Machine-learning estimates, not calculations

zinc-blende GaAs (space group F-43m), B on Ga's site next to interstitial vanadium (V, which isn't a vacancy) / ML-predicted HSE06 hybrid DFT / pairing energy (energy released on pairing) for B<sub>Ga</sub><sup>×</sup> + vanadium<sub>i</sub><sup>•</sup> → (B<sub>Ga</sub>–vanadium<sub>i</sub>)<sup>•</sup>: 0.19 eV
wurtzite ZnO (space group P63mc), Ge on Zn's site next to Mo on Zn's site / ML-predicted HSE06 hybrid DFT (remark: shallow levels aren't counted) / transition level (+5/+4) above E<sub>v</sub>: 0.35 eV